Values estimated by a neural network for known or invented materials (not calculations):

In6Sr2O7 [P21/c] / ML-r2SCAN+U / sound velocity vT (shear mode): 2.45 km/s
Cr2 Pt9 Ti1 [P4/mmm] / ML-r²SCAN / sound velocity vT (shear mode): 2.39 km/s